Estimates for ideal, clean interfaces

estimated r²SCAN+rVV10 run on tetragonal pentatungsten trisilicide (100)/rock-salt sodium hydride (100) interface (remark: this method failed a lab check: work of separation) finished: work of separation = 1.62 J/m²
estimated r²SCAN+rVV10 run on hexagonal ruthenium (10-11)/CsCl-type thorium monotelluride (111) interface finished: work of separation = 3.8 J/m²
estimated r²SCAN+rVV10 run on hexagonal pentatitanium trisilicide (10-11)/tetragonal Nb3B2 (100) interface finished: work of separation = 4.21 J/m²
estimated r²SCAN+rVV10 run on P-6m2 TaN(10-11) on Pnnm NiSb2(010) finished: work of separation = 2.65 J/m²
estimated r²SCAN+rVV10 run on P63/mcm Ti5Si3(10-11) on Pnma Pd3B(001) finished: work of separation = 3.82 J/m²
estimated r²SCAN+rVV10 run on P6/mmm YSi2(11-20) on Pm-3m LiTl(110) finished: work of separation = 1.06 J/m²
estimated r²SCAN+rVV10 run on cubic rubidium bromide (100)/palmierite-type barium orthovanadate (01-12) interface finished: work of separation = 0.36 J/m²
estimated r²SCAN+rVV10 run on rhombohedral antimony (0001)/trigonal nickel ditelluride (0001) interface finished: work of separation = 0.39 J/m²
estimated r²SCAN+rVV10 run on trigonal CaCd2As2 (0001)/hexagonal zinc sulfide (0001)A [4H polytype] interface finished: work of separation = 0.35 J/m²
estimated r²SCAN+rVV10 run on tetragonal trinickel phosphide (100)/cubic ScPt (110) interface finished: work of separation = 3.12 J/m²
estimated r²SCAN+rVV10 run on cubic scandium dodecaboride (110)/rhombohedral zinc metatitanate (10-14) interface (remark: this method failed a lab check: work of separation) finished: work of separation = 2.69 J/m²
estimated r²SCAN+rVV10 run on D022 NbGa3 (001)/cubic Cu3Au (110) interface finished: work of separation = 3.14 J/m²
estimated r²SCAN+rVV10 run on α2-Ti3Al (0001)/hexagonal BaAg5 (0001) interface finished: work of separation = 2.86 J/m²
estimated r²SCAN+rVV10 run on calcium (111) on a lithium tantalate (11−20) (lithium niobate type) substrate (remark: this method failed a lab check: a work of adhesion's change between two substrates) finished: work of separation = 1.84 J/m²
estimated r²SCAN+rVV10 run on tetragonal molybdenum dioxide (100)/orthorhombic LaRh (111) interface finished: work of separation = 1.89 J/m²
estimated r²SCAN+rVV10 run on I4/m Ti4O5(001) on Fm-3m PbTe(100) (remark: this method failed a lab check: work of separation) finished: work of separation = 0.83 J/m²